At the ML-HSE06 + SOC level, In0.0625Al0.9375As0.3125P0.6875/In0.25Ga0.75P on GaAs(001) (remark: this method failed a lab check) shows an electron barrier from the first layer into the second of 0.37 eV.
According to ML-HSE06 + SOC, the junction between GaAsP (P fraction 0.5) and AlGaAs (Al fraction 0.0625), strained to Ge (110) (remark: this method failed a lab check) has an electron barrier from the first layer into the second of -0.15 eV.
At the ML-HSE06 + SOC level, the junction between InAlAs (In fraction 0.125) and InGaAs (In fraction 0.125), strained to Ge (110) (remark: this method failed a lab check) shows an electron barrier from the first layer into the second of -0.22 eV.
At the ML-HSE06 + SOC level, the junction between Cd0.1875Mg0.8125S0.6875Te0.3125 and GaAlAs (Ga fraction 0.875), strained to GaP0.5Sb0.5 (001) (remark: this method failed a lab check) shows an electron barrier from the first layer into the second of -0.39 eV.